# Values estimated by a neural network for known or invented materials

formula  symmetry  theory  remark  predicted absorption edge offset above E_g [eV]
Rb3Tm3PtO8  R-3m  ML-r²SCAN shifted to the HSE06 gap  4f levels left out  0.561
KCoF3  Pm-3m  ML-r²SCAN+U+rVV10 shifted to the HSE06 gap  -  1.107
Mn4Zn3FeSi8O24  P1  ML-r²SCAN+U shifted to the HSE06 gap  -  1.588
Cs2MnH4  Pnma  ML-r²SCAN shifted to the HSE06 gap  -  0.070
La3BiSe6  Cmc2_1  ML-r²SCAN+rVV10 shifted to the HSE06 gap  -  0.167
CsAsSe2  P2_1/c  ML-r²SCAN+rVV10 shifted to the HSE06 gap  -  0.169
ordered Ca2Mg0.5Hg0.5As2  P2_1  ML-r²SCAN shifted to the HSE06 gap  -  0.131
Cs2LiAlCl6  Fm-3m  ML-r²SCAN shifted to the HSE06 gap  -  0.383
BiRhCl6  P1  ML-r²SCAN+rVV10 shifted to the HSE06 gap  -  0.154
RaCu4SiO(PO4)4  P42_12  ML-r²SCAN shifted to the HSE06 gap  -  0.034
SrWO2F4  P2/c  ML-r²SCAN shifted to the HSE06 gap  -  0.091
Ti2Ni2AlSb  I-42d  ML-r²SCAN shifted to the HSE06 gap  -  0.200
ScTiCl6  Fm-3m  ML-r²SCAN+U shifted to the HSE06 gap  -  0.165
NiSnO2  C2  ML-r²SCAN+U+rVV10 shifted to the HSE06 gap  -  0.254
Ba2Eu2ZnPtO8  Pnma  ML-r²SCAN shifted to the HSE06 gap  -  0.048
NaO2  Pnnm  ML-r²SCAN shifted to the HSE06 gap  -  0.104
C12H8I2NaO8P  P-1  ML-r²SCAN+rVV10 shifted to the HSE06 gap  -  0.067
Cs2Pt3CS6  Fmmm  ML-r²SCAN+rVV10 shifted to the HSE06 gap  -  0.164
SrSO3  Pnma  ML-r²SCAN shifted to the HSE06 gap + SOC  -  0.111
RaCr(PO4)2  C2/m  ML-r²SCAN+U shifted to the HSE06 gap  -  0.128
LaMnSbO6  P312  ML-r²SCAN+U shifted to the HSE06 gap  -  0.086
K6MgCl8  Fm-3m  ML-r²SCAN+rVV10 shifted to the HSE06 gap  -  0.033
Bi2MnVO6  P1  ML-r²SCAN+U shifted to the HSE06 gap  -  0.284
Pb2Mg(BO3)2  C2/m  ML-r²SCAN shifted to the HSE06 gap  -  0.442